Surrogate-model predictions.

[ML-r²SCAN+U] Ca₃LaFe₄O₁₂ in Im-3m: plasma frequency = 3.09 eV